Estimates from a network trained on simulations for possibly hypothetical materials (not simulated directly)

[ML-r2SCAN meta-GGA] Mn₂NiPmF [P4/mmm]: reflectance at 633 nm = 49.1 %
[ML-r2SCAN meta-GGA] PrCuGe₂ [Cmcm]: reflectance at 633 nm = 58.0 %
[ML-r2SCAN meta-GGA] Ti₈C₅ [P-4m2]: reflectance at 633 nm = 47.9 %
[ML-r2SCAN meta-GGA] LaV₉Sb₅As₂Rh₇ [I4/mmm]: reflectance at 633 nm = 53.3 %
[ML-r2SCAN meta-GGA] La₃IrIn₃Ge₂ [P-62m]: reflectance at 633 nm = 51.1 %
[ML-r2SCAN meta-GGA] Y₄ScTe₅ [I4/m]: reflectance at 633 nm = 39.6 %
[ML-r2SCAN meta-GGA] Au₄AsTe₃ [I4/mmm]: reflectance at 633 nm = 75.9 %
[ML-r2SCAN meta-GGA] VNi₄Sn [R-3m]: reflectance at 633 nm = 57.8 %
[ML-r2SCAN meta-GGA] Sc₄MgAg [P4/mmm]: reflectance at 633 nm = 53.6 %
[ML-r2SCAN meta-GGA] Ho₃Ir₂Te₃ [Cmcm]: reflectance at 633 nm = 36.3 %
[ML-r2SCAN meta-GGA] IrMnRuSi₂ [I-4m2]: reflectance at 633 nm = 49.3 %
[ML-r2SCAN meta-GGA] RhAuZn2 [P4/mmm]: reflectance at 633 nm = 56.8 %